Mo2Pd3Co (P63/mmc) by ML-DFT-r2SCAN -> hyperbolic bandwidth 0.000 eV